These calculated values have been blurred a little, so none is exact

According to approximate HSE06, substitutional Zr on the Si sublattice next to a H atom at an interstitial site in alpha-quartz SiO2 (P3221) has a binding energy (positive if they attract) (between neutral defects) of 0.68 eV. At the approximate HSE06 level, magnesium on the boron site paired with the boron vacancy in BN (F-43m) (remark: Mg_B–v_B can rearrange into a lower defect) shows a fixed-charge binding energy (q = -1) of -0.05 eV. At the approximate r2SCAN level, S_N–V_N pair in the +2 charge state in Si3N4 (β-phase) shows a migration energy (in all three dimensions) of 5.86 eV. At the approximate HSE06 level, a nearest-neighbor pair of an O_C substitution and Al substituting for Si in 3C-SiC (remark: Al_Si(0) may not be converged) shows a binding energy (positive if they attract) (between neutral defects) of 3.44 eV. At the approximate HSE06 level, the nearest-neighbour configuration of N at a site normally held by O and the Y-on-Ti substitution in anatase TiO2 shows a defect-pair binding energy for N_O(-1) + Y_Ti(-1) → N_O–Y_Ti(-2) of -0.16 eV. According to approximate HSE06, the La vacancy adjacent to Si substituting for Al in rhombohedral LaAlO3 has a binding energy for E_F pinned at mid-gap of 0.36 eV. According to approximate r2SCAN, N migration by the interstitial mechanism in Cu2O (Pn-3m) (cuprite, charge -1) (remark: At the lowest form the closed shell isn't the lowest electronic state; In HSE06 the form with 2 unpaired electrons is 0.26 eV lower, and its own barrier is 1.32 eV) has a migration barrier (in all three dimensions) of 1.21 eV. According to approximate HSE06, a Mg atom occupying a Hf site paired with a missing O atom in polar orthorhombic HfO2 (remark: the host may rearrange around Mg_Hf–v_O(+2)) has a transition level for +2/0 relative to the VBM of 1.36 eV. At the approximate HSE06 level, Si on In's site next to interstitial F in bixbyite In2O3 (Ia-3) (remark: the host may rearrange around Si_In–F_i(+1); Si_In–F_i(0) is lower with its parts further apart; Si_In–F_i can rearrange into a lower defect) shows a transition level above valence band (+1/0) of 1.13 eV. At the approximate HSE06 level, a single O interstitial and an extra O atom between lattice sites side by side in alpha-Al2O3 (R-3c) shows a E(+2/+1) − E_VBM of 0.55 eV. According to approximate HSE06, tin on the gallium site beside boron on the gallium site in wurtzite GaN (P63mc) has a neutral-state association energy of -0.41 eV. According to approximate HSE06, a vacancy on the O sublattice with the Al_Zr substitutional defect as its nearest neighbour in monoclinic ZrO2 has a binding energy, neutral complex from neutral partners of 4.07 eV.